Surrogate-model predictions for materials that may not exist:

With ML-r2SCAN, we obtain for sodium trioxovanadate(V) (NaVO3) (Cmcm, No. 63) an electronic permittivity by r2SCAN of 3.14.
With ML-r2SCAN, we obtain for the (100) surface of BaLaSiO3N (I-4) a surface energy of 1.02 J/m².
With ML-r2SCAN+rVV10, we obtain for the BiPO4 bilayer (remark: this method failed a lab check) a work of separation of 0.389 J/m².
With ML-r2SCAN+U, we obtain for InRu2MoO6 (C2/c) (remark: without LO-TO splitting) a top optical phonon of 696 cm⁻¹.
With ML-r2SCAN with HSE06's shift, we obtain for amorphous Ge22Se60Te18 (remark: a learned potential made the glass; this method failed a lab check) a predicted Tauc gap of 1.35 eV.
With ML-r2SCAN, we obtain for CuMgO2 (C2/m, No. 12) a mean electron mass of 3.3 electron masses.
With ML-r2SCAN+rVV10 with HSE06 band edges, we obtain for P4/nmm PrOBr(001) on Imma MgB7(010) (remark: 4f levels left out) a valence offset (film less substrate) of -3.28 eV.
Calculations on As7Mg2SbZr6 (C2/m, No. 12) with ML-HSE06 yield a predicted band gap of 0.00 eV.